Estimates for ideal, clean interfaces

film of cubic CdS(110) on orthorhombic BaPbO₃(001) by ML-r2SCAN+rVV10 => work of interfacial separation 1.13 J m-2
film of cubic Pt(110) on orthorhombic SiSe₂(100) by ML-r2SCAN+rVV10 (remark: this method failed a lab check: work of separation) => work of interfacial separation 1.43 J m-2
film of cubic YPt₂(111) on cubic Cs₂GeF₆(111) by ML-r2SCAN+rVV10 (remark: this method failed a lab check: work of separation) => work of interfacial separation 0.54 J m-2
P63/m Nb3Se4(10-10) on I4/mmm Ca4Bi2O(001) by ML-r2SCAN+rVV10 (remark: this method failed a lab check: work of separation) => work of interfacial separation 0.96 J m-2
P63/mcm Ta5N6(0001) on Pnma Ni3B(010) by ML-r2SCAN+rVV10 => work of interfacial separation 4.49 J m-2
Al(111) on rock salt-type BaO(110) by ML-r2SCAN+rVV10 (remark: this method failed a lab check: a work of adhesion's change between two substrates) => work of separation (WoS) 1.44 J m-2
P21/m HfSe3(001) on F-43m InAs(110) by ML-r2SCAN+rVV10 => work of interfacial separation 0.25 J m-2
P-62m Pt2Ge(11-21) on I4/mcm Ta5Si3(110) by ML-r2SCAN+rVV10 => work of interfacial separation 4.44 J m-2
In(101) on GeO₂(101) (rutile type) by ML-r2SCAN+rVV10 (remark: this method failed a lab check: a work of adhesion's change between two substrates) => work of separation (WoS) 1.26 J m-2
film of cubic Ti₂C(110) on hexagonal Ho(0001) by ML-r2SCAN+rVV10 => work of interfacial separation 3.47 J m-2
P63/mmc Cr2AlC(0001) on P6/mmm BaAg5(0001) by ML-r2SCAN+rVV10 => work of interfacial separation 3.05 J m-2
Al(001) on lithium metasilicate-type Li₂SiO₃(100) by ML-r2SCAN+rVV10 (remark: this method failed a lab check: a work of adhesion's change between two substrates) => work of separation (WoS) 0.47 J m-2